oxygen in molybdenum at 600 K by ML-r2SCAN → Gibbs energy of GB segregation -2.7 eV
thallium in aluminum at 650 K by ML-r2SCAN → Gibbs energy of GB segregation -0.7 eV
Cd in W at 900 K by ML-r2SCAN → Gibbs energy of GB segregation -1.4 eV
antimony in silver at 550 K by ML-r2SCAN → Gibbs energy of GB segregation -0.2 eV
manganese in silver at 750 K by ML-r2SCAN → Gibbs energy of GB segregation 0.0 eV
indium in aluminum at 900 K by ML-r2SCAN → Gibbs energy of GB segregation -0.5 eV
Be in Ta at 750 K by ML-r2SCAN → Gibbs energy of GB segregation -1.8 eV
B in Al at 850 K by ML-r2SCAN → Gibbs energy of GB segregation -0.8 eV
Pd in Rh at 650 K by ML-r2SCAN → Gibbs energy of GB segregation -0.2 eV
bromine in rhodium at 600 K by ML-r2SCAN → Gibbs energy of GB segregation -1.4 eV
rhenium in aluminum at 400 K by ML-r2SCAN → Gibbs energy of GB segregation -0.3 eV
O in Al at 450 K by ML-r2SCAN → Gibbs energy of GB segregation -0.4 eV